However they are worded, all statements below give machine-learned estimates of the named method's results, not calculations or measurements. Some random noise has been added.

In this work, the defect-pair binding energy for an interstitial Pd atom next to the Si_Ge substitutional defect in Ge (remark: all defects neutral) at the ML-predicted HSE06 level is 0.4 eV.
We consider a single Zn atom replacing Si located at the Si(001)/TaNi3 (relaxed from COD 1522612) boundary (remark: an idealized interface), for which the ML-predicted r2SCAN bulk-to-interface segregation energy is about -1.5 eV.
The interface segregation energy obtained with ML-predicted r2SCAN for the V (bcc)/Si(110) heterointerface hosting substitutional As (remark: an idealized interface) is -0.7 eV.
ML-predicted HSE06 predicts the binding energy (neutral pair relative to its separate neutral parts, positive if bound) for the 1NN complex of an extra Hf atom between lattice sites with a single Co interstitial in zinc-blende InP to be 1.3 eV.
For the Pt(001)/tetragonal zirconia-type ZrO2(001) stack with a sheet density of 1.2e15 Mg atoms per cm² between the layers (remark: this method failed a lab check: a work of adhesion's change between two substrates), the work of adhesion (energy per area to part the interface into relaxed surfaces, leaving the impurity where the energy is lower) at the ML-predicted r2SCAN+rVV10 level of theory is 2.0 J/m2.
For a dopant-vacancy complex of composition Mg2Be2V in germanium (remark: all defects neutral), the total cluster binding energy expected from ML-predicted HSE06 is 2.99 eV.
What does ML-predicted r2SCAN give for the interface segregation energy (referenced to the dopant inside the semiconductor, negative if the best interface site attracts it) of the Ge_Si substitutional defect located at the Si(001)/amorphous Al2O3 boundary (remark: an idealized interface; a learned potential made the glass)? 0.14 eV.
For an interface between Ca5Si3 (relaxed from COD 1525743) and Ge(001) containing P on the Ge sublattice (remark: an idealized interface), the segregation energy per dopant atom at the ML-predicted r2SCAN level of theory is -1.27 eV.
